Estimates for ideal, clean interfaces

{"compound": "hexagonal Ti2GaN(0001) on top of cubic SnF3(100)", "method": "ML-predicted r2SCAN+rVV10", "remark": "this method failed a lab check: work of separation", "work of separation [J/m²]": 3.7}
{"compound": "cubic VTc(111) on top of hexagonal Na3P(0001)", "method": "ML-predicted r2SCAN+rVV10", "remark": "this method failed a lab check: work of separation", "work of separation [J/m²]": 1.4}
{"compound": "tetragonal Mo5Ge3(101) on top of cubic LuMg(110)", "method": "ML-predicted r2SCAN+rVV10", "work of separation [J/m²]": 3.1}
{"compound": "rhombohedral NiS(10-11) on top of tetragonal NbGa3(112)", "method": "ML-predicted r2SCAN+rVV10", "work of separation [J/m²]": 2}
{"compound": "cubic MgAu(111) on top of hexagonal CdBr2(0001) [4H polytype]", "method": "ML-predicted r2SCAN+rVV10", "remark": "this method failed a lab check: work of separation", "work of separation [J/m²]": 0.4}
{"compound": "cubic CoSi2(111) on top of cubic CeO2(110)", "method": "ML-predicted r2SCAN+rVV10", "remark": "this method failed a lab check: work of separation", "work of separation [J/m²]": 1.4}
{"compound": "cubic RuAl(111) on top of cubic Li(111)", "method": "ML-predicted r2SCAN+rVV10", "work of separation [J/m²]": 3}
{"compound": "rhombohedral Sr2NBr(0001) on top of cubic Si(111)", "method": "ML-predicted r2SCAN+rVV10", "work of separation [J/m²]": 0.9}
{"compound": "Fm-3m ZrC(100) on R32 Ni3Se2(10-11)", "method": "ML-predicted r2SCAN+rVV10", "work of separation [J/m²]": 1.6}
{"compound": "cubic AuZn(110) on top of tetragonal HgCdTe2(100) [zincblende (110)]", "method": "ML-predicted r2SCAN+rVV10", "remark": "this method failed a lab check: work of separation", "work of separation [J/m²]": 1}
{"compound": "rhombohedral Ni3C(01-12) on top of orthorhombic Co2Si(001)", "method": "ML-predicted r2SCAN+rVV10", "work of separation [J/m²]": 4.2}
{"compound": "Fm-3m Co(100) on Pna21 ZnCl2(010)", "method": "ML-predicted r2SCAN+rVV10", "remark": "this method failed a lab check: work of separation", "work of separation [J/m²]": 1}